These calculated values have been blurred a little, so none is exact.

In this work, the vacancy formation energy for vacancy-mediated vanadium diffusion on the W sublattice in wolfram (Im-3m, No. 229, bcc) at the approximate r2SCAN level is 2.94 eV.
Checked the approximate r2SCAN upper bound on the migration barrier (in all three dimensions) for interstitial Ta diffusion in zirconium(IV) oxide (P2_1/c, No. 14, monoclinic, +2 charge state, unpaired electrons: 1) and got about 2.73 eV.
The short answer is that the approximate HSE06 with spin–orbit coupling segregation energy from the bulk for As for Si in the film (site 10, with 4 Ti and 4 Si as neighbours) at a contact of amorphous Ti0.50Si0.50 on Si, sample 6 is -0.9 eV.
What does approximate HSE06 give for the metastable transition level above valence band (0/-1) of a defect pair of a P-on-Ge substitution and a Si-on-Ge substitution in quartz-type germanium(IV) oxide (remark: P_Ge–Si_Ge(-1) has rearranged away from the named sites; the host may rearrange around P_Ge–Si_Ge(-1))? 4.98 eV.
Note that the approximate HSE06 metastable transition level below conduction band (0/-1) for a defect pair of an In-on-Sn substitution and a K-on-Sn substitution in romarchite (tin(II) oxide) is about 0.18 eV.
In approximate r²SCAN+rVV10, the work of separation associated with SrSe (100) on a Zn2SnO4 (001) [spinel (100)] substrate is 1.41 J/m².
The approximate r2SCAN number for the vacancy formation energy of diffusion of the Mg_Au-V_Au complex in gold (Fm-3m, No. 225, fcc) is about 0.4 eV.
In the case of PbO on Mo0.25W0.75Te2, the electron barrier from the lower sheet into the upper from approximate r²SCAN+rVV10 with HSE06 band edges is about 1.92 eV.
Next is In on Ga's site next to Si on Ga's site in zinc-blende GaAs (F-43m), where approximate r2SCAN puts the lowest energy found relative to the nearest pair (charge +1, 5.67 Å apart) at about 0.28 eV.
For the segregation energy (from the interior of InP) for Sc in place of Ga or In at the interface of In0.5Ga0.5As on InP(001) (1.43×10¹⁴ per cm²), the approximate r2SCAN value is about 0.0 eV.
For N on O's site next to N on O's site in monoclinic HfO2 (P21/c), the transition level above valence band (+1/-2) at the approximate HSE06 level of theory is about 2.16 eV.
In this work, the energy relative to the main interface site (in place of Ge, in the interior of Ge) for the Ge/Si(111) heterojunction with S on an interfacial Ge or Si site (1.95×10¹⁴ atoms/cm²) at the approximate HSE06 level is 0.5 eV.
This section concerns a defect pair of a Ge-on-Si substitution and the O interstitial in beta-trisilicon tetranitride, whose binding energy (positive if they attract) (between neutral defects) in approximate HSE06 is -0.7 eV.
For B on Si's site next to O on N's site in Si2N2O (Cmc21), the metastable transition level above valence band (-1/-2) at the approximate HSE06 level of theory is about 5.17 eV.
The binding energy (positive if they attract) (between neutral defects) obtained with approximate HSE06 for Mg on Hf's site next to Nb on Hf's site in monoclinic HfO2 (P21/c) is about 2.6 eV.
Our approximate r²SCAN+rVV10 with HSE06 band edges estimate of the hole barrier for TiSi (001)/Mg3P2 (110) (remark: this method failed a lab check: a barrier's change between two metals on one substrate) is 1.9 eV.
The lowest energy found relative to the nearest pair (charge -2, 4.04 Å apart) obtained with approximate r2SCAN for a defect pair of a N-on-O substitution and an Y-on-Hf substitution in zircon-type hafnium(IV) silicate is -0.40 eV.
This section concerns Ta migration by the interstitial mechanism in SiC (F-43m, 3C, charge +1) (remark: r2SCAN's barrier changed by -0.30 eV from the smaller supercell to the larger, so it may not be converged in the cell's size; In r2SCAN, at the lowest form, the triplet lies only +0.33 eV from the closed shell before it relaxes, and it has a path only in the smaller cell), whose migration barrier (in all three dimensions) in approximate r2SCAN is about 1.4 eV.
